Output of a DFT surrogate for materials that may not exist (not calculations)

ML-r²SCAN+rVV10 with HSE06 band edges run on tetragonal Tb₂O₂Te (101)/cubic SrF₂ (111) stack (remark: 4f levels left out) finished: hole barrier from Tb₂O₂Te into SrF₂ = 6.1 eV
ML-r²SCAN+rVV10 with HSE06 band edges run on tetragonal HfO₂ (101)/tetragonal Ca₂ZnN₂ (001) stack, coincidence cell 2 finished: hole barrier from HfO₂ into Ca₂ZnN₂ = -4.0 eV
ML-r²SCAN+rVV10 with HSE06 band edges run on orthorhombic PdF₄ (010)/monoclinic SrSiO₃ (111̄) stack finished: hole barrier from PdF₄ into SrSiO₃ = -1.0 eV
ML-r²SCAN+rVV10 with HSE06 band edges run on cubic GaSb (100)/hexagonal MoTe₂ (0001) stack finished: hole barrier from GaSb into MoTe₂ = 1.0 eV